Estimates from a network trained on simulations for real and hypothetical materials

Q: What does ML-DFT (r2SCAN) give for ZrFePo (space group C2)?
A: The C12 is 65 GPa.

Task: estimate the ML-DFT (r2SCAN) result for Mg₂CuSn (space group I4/mmm, tetragonal).
Answer: C12 46 GPa

Q: What does ML-DFT (r2SCAN) give for Cs5Al3F14 (space group P63/m)?
A: The C12 is 20 GPa.

Task: estimate the ML-r²SCAN+rVV10 result for C22H22MgN8O6S2 (space group P-1).
Answer: C12 13 GPa